These calculated values have been blurred a little, so none is exact

Q: What does approximate HSE06 give for Cl on C's site next to P on Si's site in 4H-SiC in P63mc (remark: Cl_C–P_Si(+4) may not be converged)?
A: The +4/+3 level, VBM-referenced is -0.12 eV.

Q: What does approximate HSE06 give for a complex of substitutional beryllium on the gallium sublattice and sulfur at a nitrogen site in wurtzite GaN in P63mc?
A: The Fermi-level-dependent binding energy at the conduction band's bottom is 1.49 eV.

Task: estimate the approximate HSE06 result for Ge in place of one Si atom next to substitutional N on the Si sublattice in diamond cubic Si.
Answer: equilibrium binding energy at the conduction band's bottom 0.44 eV

Q: What does approximate r2SCAN give for interstitial N atoms, q = -3 in Y2O3 in Ia-3 (bixbyite) (remark: In r2SCAN a form with the displaced host atom further from the guest, or the host further rearranged, lies up to 0.3 eV below the lowest compact form)?
A: The migration barrier (in all three dimensions) is 2.05 eV.

Q: What does approximate HSE06 give for the H_i defect in the first coordination shell of Mo on the W sublattice in bulk 2H-WSe2?
A: The association energy for Mo_W(0) + H_i(0) → Mo_W–H_i(0) is 0.14 eV.

Task: estimate the approximate HSE06 result for N in place of one O atom beside Ga substituting for Ge in rutile GeO2 (remark: Ga_Ge–N_O(+3) has rearranged away from the named sites; the host may rearrange around N_O(+4)).
Answer: binding energy (attraction positive) for Ga_Ge(-1) + N_O(+4) → Ga_Ge–N_O(+3) 3.11 eV

Q: What does approximate r2SCAN give for Sn interstitial in charge state 0 in ZrO2 (monoclinic)?
A: The migration energy (along [1 0 1]) is 1.89 eV.

Q: What does approximate HSE06 give for the S_O-Sn_Hf complex in baddeleyite-type HfO2 (remark: the host may rearrange around S_O–Sn_Hf(+6); S_O–Sn_Hf(+6) may not be converged; the host may rearrange around S_O(+6); S_O(+6) may not be converged; a level of S_O–Sn_Hf may be missing)?
A: The binding energy of the +6 complex is 0.34 eV.